According to ML-DFT-r2SCAN, the TaPd<sub>2</sub>/InAlP<sub>2</sub> (001) interface has an interface energy of 0.45 J/m².
At the ML-DFT-PBEsol level, Zr<sub>2</sub>V<sub>2</sub>GeSi (P4mm) shows a formation energy of -0.74 eV/atom.
According to ML-r2SCAN+rVV10, Li<sub>2</sub>MnI<sub>5</sub> (Cm) has a mean electron effective mass of 1.16 m_e.
At the ML-HSE06 + SOC level, the junction between In<sub>0.4375</sub>Al<sub>0.5625</sub>As<sub>0.625</sub>Sb<sub>0.375</sub> and In<sub>0.625</sub>Ga<sub>0.375</sub>P, coherently strained to (110)-oriented GaAs (remark: this method failed a lab check) shows a hole barrier from the first layer into the second of 0.91 eV.